Machine-learning estimates for real and hypothetical materials (not simulated directly)

[ML-r2SCAN+D3] Ga–As–Te–Se glass (13 at.% Ga, 5 at.% As, 72 at.% Te and 10 at.% Se) (remark: a learned potential made the glass): form. energy = -0.05 eV atom⁻¹
[ML-r²SCAN] silicon magnesium lanthanum aluminum oxide glass (Mg/(Si+Mg+La+Al) = 0.22, La/(Si+Mg+La+Al) = 0.16, Al/(Si+Mg+La+Al) = 0.06) (remark: a learned potential made the glass): form. energy = -3.08 eV atom⁻¹
[ML-r²SCAN] lanthanum titanium silicon oxide glass (Ti/(La+Ti+Si) = 0.1, Si/(La+Ti+Si) = 0.06) (remark: a learned potential made the glass): form. energy = -3.41 eV atom⁻¹
[ML-r²SCAN] amorphous Se oxide (remark: a learned potential made the glass): form. energy = -1.40 eV atom⁻¹
[ML-r2SCAN+D3] Ge–Si–Te–Se glass (37 at.% Ge, 6 at.% Si, 39 at.% Te and 18 at.% Se) (remark: a learned potential made the glass): form. energy = -0.02 eV atom⁻¹
[ML-r²SCAN] silicon aluminum tantalum oxide glass (Al/(Si+Al+Ta) = 0.17, Ta/(Si+Al+Ta) = 0.07) (remark: a learned potential made the glass): form. energy = -2.93 eV atom⁻¹
[ML-r²SCAN] amorphous La37Y29Se26Ti8 oxynitride with 31% N (remark: a learned potential made the glass): form. energy = -2.56 eV atom⁻¹
[ML-r²SCAN] magnesium aluminum silicon tantalum oxide glass (Al/(Mg+Al+Si+Ta) = 0.35, Si/(Mg+Al+Si+Ta) = 0.1, Ta/(Mg+Al+Si+Ta) = 0.05) (remark: a learned potential made the glass): form. energy = -2.98 eV atom⁻¹
[ML-r2SCAN+D3] As–Sb–Se glass (24 at.% As, 22 at.% Sb and 54 at.% Se) (remark: a learned potential made the glass): form. energy = -0.08 eV atom⁻¹
[ML-r2SCAN+D3] Ga–Ge–Te–Se glass (3 at.% Ga, 21 at.% Ge, 58 at.% Te and 18 at.% Se) (remark: a learned potential made the glass): form. energy = -0.02 eV atom⁻¹
[ML-r2SCAN+D3] Ga–Ge–Si–Se glass (11 at.% Ga, 16 at.% Ge, 20 at.% Si and 53 at.% Se) (remark: a learned potential made the glass): form. energy = -0.27 eV atom⁻¹
[ML-r²SCAN] aluminum magnesium tantalum oxide glass (Mg/(Al+Mg+Ta) = 0.25, Ta/(Al+Mg+Ta) = 0.05) (remark: a learned potential made the glass): form. energy = -3.05 eV atom⁻¹
[ML-r²SCAN] SiAlON glass (26.7 at.% Si, 8.9 at.% Al, 59.9 at.% O and 4.5 at.% N) (remark: a learned potential made the glass): form. energy = -2.78 eV atom⁻¹
[ML-r2SCAN+D3] amorphous Ga15As14Se52S19 (remark: a learned potential made the glass): form. energy = -0.20 eV atom⁻¹
[ML-r2SCAN+D3] Ge–As glass (84 at.% Ge and 16 at.% As) (remark: a learned potential made the glass): form. energy = -0.10 eV atom⁻¹
[ML-r²SCAN] amorphous La67Al17Te16 oxide (remark: a learned potential made the glass): form. energy = -3.11 eV atom⁻¹